Output of a DFT surrogate for real and hypothetical materials (not simulated directly):

a-Ta₆₆Y₂₀Si₁₄ by ML-r2SCAN (remark: a learned potential made the glass) → mass density 11.67 g/cm³
MnLiF₃ in P3c1 by ML-r²SCAN+U and HSE06 → high-frequency dielectric constant 2.11
amorphous Ge74Mg26 oxide by an ML model of a learned potential → mass density 3.42 g/cm³
Zn₃MgS₄ in Pm3̄m by ML-r2SCAN → high-frequency dielectric constant 7.18